| crystal | method | remark | electron barrier [eV] |
|---|---|---|---|
| RuO$_{2}$(101) contact to BaMg$_{2}$Bi$_{2}$(0001) | ML-r2SCAN+rVV10 with HSE06 band edges | this method failed a lab check | 0.8 |
| PtGe(001) contact to Zn$_{2}$SnO$_{4}$(010) [spinel (110)] | ML-r2SCAN+rVV10 with HSE06 band edges | this method failed a lab check | 0.4 |
| Zr(10$\bar{1}$1) contact to PbSe(100) | ML-r2SCAN+rVV10 with HSE06 band edges | this method failed a lab check | 0.0 |
| RuAl(111) contact to cubic CdSe(110) | ML-r2SCAN+rVV10 with HSE06 band edges | this method failed a lab check | -0.2 |